Predictions of a model fitted to DFT for real and hypothetical materials (not first-principles results)

trigonal ordered Ge₀.₅Si₀.₅As (P3m1) by ML-r2SCAN -> static dielectric constant 10.0